Rough figures, taken from calculations and perturbed at random

Compound & Space group & System & Theory & Remark & Result \\
\hline
sapphire (Al2O3) & - & one Ca atom in place of a host Al atom and the Cl_O substitutional defect side by side & approximate HSE06 & - & stabilization energy of the pair in Ca_Al(0) + Cl_O(+1) → Ca_Al–Cl_O(+1) 1.21 eV \\
monoclinic HfO2 & - & Ba_Hf-Lu_Hf pair & approximate HSE06 & the host may rearrange around Ba_Hf–Lu_Hf(0); the host may rearrange around Ba_Hf(0) & binding energy in the neutral charge state 0.95 eV \\
Hf0.5Zr0.5O2 in hafnia's polar orthorhombic form, with Hf and Zr in alternate (001) planes & - & W on Hf's site next to interstitial H & approximate HSE06 & some electrons of W_Hf–H_i(-5) may be the host's own; W_Hf–H_i(-5) may not be converged; the host may rearrange around W_Hf–H_i(-5); some electrons of W_Hf(-4) may be the host's own & binding energy of the -5 complex 0.22 eV \\
4H-SiC & P63mc & Sc atom occupying a Si site beside Be in place of one Si atom & approximate HSE06 & Be_Si–Sc_Si can rearrange into a lower defect & binding energy for E_F pinned at the conduction band's bottom -0.71 eV \\
monoclinic ZrO2 & - & Sc at a site normally held by Zr directly beside a single Si atom replacing Zr & approximate HSE06 & some electrons of Sc_Zr–Si_Zr(-2) may be the host's own; some electrons of Sc_Zr–Si_Zr(-3) may be the host's own & (-2/-3) level measured from the valence band maximum 4.65 eV \\
α-quartz SiO2 & - & V_O-V_Si complex & approximate HSE06 & v_O–v_Si(-2) may not be converged & ε(-1/-2) − E_V 3.46 eV \\